{"formula": "Pd7Se4 (100) on top of hexagonal cadmium selenide (10-10)", "xc": "ML-r2SCAN+rVV10 with HSE06 band edges", "remark": "this method failed a lab check", "electron barrier [eV]": 0.37}